Machine-learning estimates, not calculations

With ML-predicted HSE06, we obtain for the Ti-on-Si substitution next to N at a site normally held by Si in 4H-SiC (remark: shallow levels aren't counted) a transition level above valence band (+1/0) of 1.83 eV.
Calculations on a N atom occupying an O site paired with a N atom at an interstitial site in monoclinic HfO2 with ML-predicted HSE06 (remark: shallow levels aren't counted) yield a transition level for 0/-2 relative to the VBM of 3.35 eV.
Calculations on Ag on Ga's site next to In on Ga's site in monoclinic Ga2O3 with ML-HSE06 (remark: shallow levels aren't counted) yield a (0/-1) level measured from the valence band maximum of 1.52 eV.
Calculations on the first-neighbour pair formed by As occupying one N site and the W-on-Al substitution in wurtzite AlN with ML-HSE06 (remark: shallow levels aren't counted) yield a transition level above valence band (0/-1) of 4.74 eV.